Formula	Space group	Theory	Result
Sc₆SnTeSe₂N₂	P6̄m2	ML-r2SCAN	reflectance (dip in reflectance) 30.8 %
Zn₂AuGe	P6₃/mmc	ML-r2SCAN	elastic constant (C11) 142 GPa